zirconium tungstate (ZrW2O8) (P2_13); ML-r2SCANh; total (electronic + ionic) dielectric constant 10.6
Rb2K2OAt2 (I4/mmm); ML-r2SCAN and r2SCAN+rVV10; total (electronic + ionic) dielectric constant 7.5
GaNO3 (P63/mmc); ML-r2SCAN+U and HSE06; total (electronic + ionic) dielectric constant 12.6
Gd2InSbO7 (Imma); ML-DFT (r2SCAN); total (electronic + ionic) dielectric constant 20.3
BaAsP2SeS7 (P21); ML-r2SCAN and r2SCAN+rVV10; total (electronic + ionic) dielectric constant 9.6
PaSO6 (P4/nmm); ML-r2SCAN+U, with HSE06's ε∞; total (electronic + ionic) dielectric constant 9.8
AlSn4Sb5 (R3m); ML-DFT (r2SCAN); total (electronic + ionic) dielectric constant 13.0
Hf2TiSiO8 (I-4); ML-DFT (r2SCAN); total (electronic + ionic) dielectric constant 20.4
Na2Sc2SiAs4O15 (Cc); ML-r2SCAN+U+rVV10, with HSE06's ε∞; total (electronic + ionic) dielectric constant 9.4
BaSrMnO3 (C2/m); ML-DFT (r2SCAN); total (electronic + ionic) dielectric constant 18.0
KAuZrTe3 (C2); ML-r2SCAN and r2SCAN+rVV10; total (electronic + ionic) dielectric constant 20.4
Be2Ge5N8 (P2/m); ML-DFT (r2SCAN); total (electronic + ionic) dielectric constant 9.4
SrCa3Eu2H12 (C2/c); ML-DFT (r2SCAN); total (electronic + ionic) dielectric constant 12.6
K3BSb2 (C2/c); ML-r2SCAN and r2SCAN+rVV10; total (electronic + ionic) dielectric constant 8.4
Li3AcP2 (Pmm2); ML-DFT (r2SCAN); total (electronic + ionic) dielectric constant 22.1
KYbS2 (R-3m); ML-r2SCAN and HSE06; total (electronic + ionic) dielectric constant 10.1
Sn2SiSe4 (P2_12_12_1); ML-r2SCAN+rVV10; total (electronic + ionic) dielectric constant 23.5
Rh2FeV3O8 (R-3); ML-r2SCAN+U and HSE06; total (electronic + ionic) dielectric constant 17.3
Ba6Hf5TiO18 (C2/m); ML-DFT (r2SCAN); total (electronic + ionic) dielectric constant 68
Sr2B2SiO7 (P2_1); ML-DFT (r2SCAN); total (electronic + ionic) dielectric constant 8.0
La4Al6O15 (I-4m2); ML-r2SCAN and HSE06; total (electronic + ionic) dielectric constant 14.1
ZnV3O8 (Iba2); ML-DFT (r2SCAN); total (electronic + ionic) dielectric constant 13.8
Ga2TaO5 (Pc); ML-DFT (r2SCAN); total (electronic + ionic) dielectric constant 28.8
SrBeO2 (Pnma); ML-DFT (r2SCAN); total (electronic + ionic) dielectric constant 9.6